At the ML-r²SCAN+rVV10 level, Ca(111) on RuSi(110) (caesium chloride structure) (remark: this method failed a lab check) shows an ideal work of separation (W_sep) of 2.37 J m⁻².